Learned estimates of DFT results for real and hypothetical materials (not calculations).

Formula	Space group	Case	Method	E_form [eV]
Na₂CdGeSe₄	No. 121	neutral Ge monovacancy, μ_Ge at the Ge-rich limit	ML-DFT-r2SCAN	3.24
Rb2SrTaO3N	Pc	neutral O vacancy, O-rich	ML-DFT-r2SCAN	6.27
TiNbN₂	No. 194	neutral N monovacancy, μ_N at the N-rich limit	ML-DFT-r2SCAN	2.32
AcYTe₃	No. 160	neutral Te monovacancy, μ_Te at the Te-rich limit	ML-HSE06+D3	3.71
Ho₂CoC	No. 194	neutral C monovacancy, μ_C at the C-rich limit	ML-DFT-r2SCAN	1.77
Sr2Ge2Si	C2/m	neutral Sr vacancy, Sr-rich	ML-DFT-r2SCAN	2.57
EuZn	Pm-3m	neutral Zn vacancy, Zn-rich	ML-DFT-r2SCAN	0.85
Po10Sb6Te5H12	R-3m	neutral Sb vacancy, Sb-rich	ML-DFT-r2SCAN	0.78
Tl₂Hg₂ZnS₄	No. 15	neutral Zn monovacancy, μ_Zn at the Zn-rich limit	ML-DFT-r2SCAN	3.16
K₂Ag₂SnSe₄	No. 163	neutral Se monovacancy, μ_Se at the Se-rich limit	ML-r2SCAN+rVV10	1.56
Sc₂Se₃	No. 70	neutral Se monovacancy, μ_Se at the Se-rich limit	ML-DFT-r2SCAN	3.77
ScGaAg₂Te₄	No. 1	neutral Te monovacancy, μ_Te at the Te-rich limit	ML-r2SCAN+rVV10	2.21
Sr₂Ni	No. 166	neutral Ni monovacancy, μ_Ni at the Ni-rich limit	ML-r2SCAN+rVV10	0.36
NiZr₂O₅	No. 2	neutral O monovacancy, μ_O at the O-rich limit	ML-DFT-r2SCAN	5.42
W3Ru3O11	Pn-3	neutral O vacancy, O-rich	ML-DFT-r2SCAN	4.38
Cu₉Ag₃BiSb₃S₁₂	No. 62	neutral Cu monovacancy, μ_Cu at the Cu-rich limit	ML-DFT-r2SCAN	0.23
BaCu2P4	Fddd	neutral Ba vacancy, Ba-rich	ML-DFT-r2SCAN	3.76
La₂Fe₂C₃	No. 12	neutral C monovacancy, μ_C at the C-rich limit	ML-DFT-r2SCAN	1.08
TbMoO₄Cl	No. 12	neutral O monovacancy, μ_O at the O-rich limit	ML-DFT-r2SCAN	5.11
LiMgBi	No. 216	neutral Mg monovacancy, μ_Mg at the Mg-rich limit	ML-DFT-r2SCAN	2.13
Hf₉B₁₂Bi₄	No. 189	neutral Hf monovacancy, μ_Hf at the Hf-rich limit	ML-DFT-r2SCAN	3.85
Ac₁₆MnNi₇N₈	No. 63	neutral Ac monovacancy, μ_Ac at the Ac-rich limit	ML-DFT-r2SCAN	2.15
Ni₃Sb₆₀Ir₁₅Au₂	No. 156	neutral Ni monovacancy, μ_Ni at the Ni-rich limit	ML-DFT-r2SCAN	1.50
Sr₂ScSnO₆	No. 225	neutral O monovacancy, μ_O at the O-rich limit	ML-DFT-r2SCAN	-0.14